ML estimates for possibly hypothetical materials (not first-principles results)

When the B2Be2Mg3O13P2 (-111) surface in P-1, #2 is calculated with ML-DFT-r2SCAN, the valence band maximum below the vacuum level is 6.9 eV.